Rough figures, taken from calculations and perturbed at random.

The approximate DFT-r2SCAN data give the top of the highest hop in which the guest moves for C migration by the vacancy mechanism in ZrN (Fm-3m, rock-salt, on N's site, paired with a vacancy of N) as about 5.09 eV.
For C migration by the vacancy mechanism in Sc2O3 (Ia-3, bixbyite, on O's site, paired with a vacancy of O, charge 0), we find the approximate DFT-r2SCAN top of the highest hop in which the guest moves to be 2.11 eV.
If you need the top of the highest hop in which the guest moves for diffusion of aluminum-site magnesium via aluminum vacancies in Al (Fm-3m, cubic, fcc), approximate DFT-r2SCAN gives about 0.80 eV.
Here the top of the highest hop in which the guest moves for diffusion of zinc-site indium via zinc vacancies in TeZn (F-43m, cubic, zinc-blende, charge state -1) is given by approximate DFT-r2SCAN as 1.51 eV.
For diffusion of titanium-site cobalt via titanium vacancies in CTi (Fm-3m, cubic, rock-salt) (remark: The search reached its limit of time before it had tried every likely hop, so a lower path is likelier than usual; The C atoms round a vacancy of Ti can bond to each other in many ways, of which a search meets only some), we find the approximate DFT-r2SCAN top of the highest hop in which the guest moves to be 6.3 eV.
Turning to F migration by the vacancy mechanism in Ga2O3 (C2/m, β-phase, on O's site, paired with a vacancy of O, charge +1), the approximate DFT-HSE06 top of the highest hop in which the guest moves amounts to 3.33 eV.
For a system consisting of diffusion of yttrium-site boron via yttrium vacancies in O3Y2 (Ia-3, cubic, bixbyite, charge state -3), the approximate DFT-HSE06 top of the highest hop in which the guest moves is 2.59 eV.
With exchange and correlation described by approximate DFT-HSE06, the top of the highest hop in which the guest moves for diffusion of scandium-site germanium via scandium vacancies in O3Sc2 (Ia-3, cubic, bixbyite, charge state -2) is 2.1 eV.
If approximate DFT-r2SCAN is used for diffusion of titanium-site silicon via titanium vacancies in CTi (Fm-3m, cubic, rock-salt) (remark: The C atoms round a vacancy of Ti can bond to each other in many ways, of which a search meets only some), the resulting top of the highest hop in which the guest moves is 4.8 eV.
